Surrogate-model predictions

Calculations on Sc₂Te₃ (001) with a PdCoO₂ (011̄2) overlayer with ML-r2SCAN+rVV10 (remark: this method failed a lab check: work of separation) yield an ideal work of separation of 1.69 J m-2. With ML-r2SCAN+rVV10, we obtain for GaAs (111)A with a Pd (110) overlayer (remark: this method failed a lab check: work of separation) an ideal work of separation of 3.06 J m-2. With ML-r2SCAN+rVV10, we obtain for VRh₃ (110) with a LaPt₂ (100) overlayer an ideal work of separation of 4.15 J m-2. Calculations on Im-3m Ta(100) on I41md TaP(103) with ML-r2SCAN+rVV10 yield an ideal work of separation of 4.05 J m-2. With ML-r2SCAN+rVV10, we obtain for Tc (0001) with a ZrSi₂ (021) overlayer an ideal work of separation of 4.12 J m-2. Calculations on MgTa₂O₆ (101) with a MgAg (110) overlayer with ML-r2SCAN+rVV10 (remark: this method failed a lab check: work of separation) yield an ideal work of separation of 0.93 J m-2. With ML-r2SCAN+rVV10, we obtain for K₂PtS₂ (001) with a BaTe (100) overlayer an ideal work of separation of 0.3 J m-2. Calculations on HfIr₃ (111) with a NdB₆ (111) overlayer with ML-r2SCAN+rVV10 yield an ideal work of separation of 4.44 J m-2.